Estimated by a model fitted to DFT

ZrN(110) with a Hf(0001) overlayer; ML-r2SCAN+rVV10 (remark: this method has passed no lab check, and failed one on pairs that react); work of separation W$_{sep}$: 3.64 J/m2
PdGe(111) (Pnma)/TlI(111) (Cmcm) stack; ML-r2SCAN+rVV10 (remark: this method failed a lab check: work of separation); work of separation W$_{sep}$: 0.89 J/m2